Estimates for ideal, clean interfaces

Cmm2 V2MoO8(010) on I41/amd TaBO4(110); ML-r2SCAN+rVV10; interface separation energy: 1.09 J/m^2
Ta$_3$B$_2$(100) (P4/mbm) deposited on TiAl(001) (P4/mmm); ML-r2SCAN+rVV10; interface separation energy: 5 J/m^2
C49-structured TiSi$_2$(010) covered by Zn(0001); ML-r2SCAN+rVV10 (remark: this method has passed no lab check, and failed one on pairs that react); work of interfacial separation per unit area: 1.68 J/m^2
Sr-terminated SrMoO$_3$(001) covered by Be(0001); ML-r2SCAN+rVV10 (remark: this method has passed no lab check, and failed one on pairs that react); work of interfacial separation per unit area: 1.33 J/m^2